Machine-learning estimates, not calculations

Q: What does ML-r²SCAN+rVV10 give for a film of Nb(100) on Ti9Se2(010)?
A: The work of separation (WoS) is 3.05 J/m².